Estimated by a model fitted to DFT

Compound & Method & Remark & Result \\
\hline
P4/mmm MnPt(101) on I4/mmm Ca4Sb2O(001) & ML-estimated r²SCAN+rVV10 & this method failed a lab check: work of separation & work per unit area to separate the interface into two free surfaces 1.34 J m⁻² \\
film of cubic lanthanum hexaboride (111) on hexagonal tungsten diboride (0001) & ML-estimated r²SCAN+rVV10 & - & work per unit area to separate the interface into two free surfaces 3.94 J m⁻² \\
film of tetragonal NbIr(100) on tetragonal VNi₃(101) & ML-estimated r²SCAN+rVV10 & - & work per unit area to separate the interface into two free surfaces 5.99 J m⁻² \\
film of cubic HfMo₂(110) on cubic aluminum antimonide (110) & ML-estimated r²SCAN+rVV10 & this method failed a lab check: work of separation & work per unit area to separate the interface into two free surfaces 2.8 J m⁻² \\
Al(111) on LaScO3(010) (orthorhombic perovskite structure) & ML-estimated r²SCAN+rVV10 & this method failed a lab check: a work of adhesion's change between two substrates & reversible work per unit area to separate the interface into two free surfaces 1.36 J m⁻² \\
film of cubic LaRu₂(100) on cubic LaCd(100) & ML-estimated r²SCAN+rVV10 & - & work per unit area to separate the interface into two free surfaces 2.98 J m⁻² \\
P4/mmm CoPt(001) on Pnma BiF3(010) & ML-estimated r²SCAN+rVV10 & this method failed a lab check: work of separation & work per unit area to separate the interface into two free surfaces 0.95 J m⁻² \\
film of hexagonal beryllium(10-11) on cubic carbon(111) & ML-estimated r²SCAN+rVV10 & this method failed a lab check: work of separation & work per unit area to separate the interface into two free surfaces 4.98 J m⁻² \\